Estimates, from a fitted model

# ML-estimated energy gap [eV]; ML-estimated room-temperature thermal conductivity [W/m·K]
K2HfNbAgSe6 is 1.25, 0.57
Ga0.94Al0.06Cl3 (space group #14) is 5.67, 1.4
In0.69Ga0.31As is 0.59, 8
Rb2Sn3(TbS5)2 is 2.16, 1.0
K2SnCl4 (space group #123) is 3.53, 0.77
Gd2Nb2PbO10 is 3.81, 2.1
GeS5Sm2 is 2.34, 1.4
Ca2MoO5 is 3.64, 2.9